Rough figures, taken from calculations and perturbed at random

At the approximate HSE06 hybrid DFT level, a nearest-neighbor V$_{O}$–H$_{i}$ pair in monoclinic hafnium(IV) oxide shows a binding energy of the complex ((V$_{O}$–H$_{i}$)$^{2-}$ from V$_{O}^{-}$ + H$_{i}^{-}$, isolated defects minus complex) of 0.32 eV.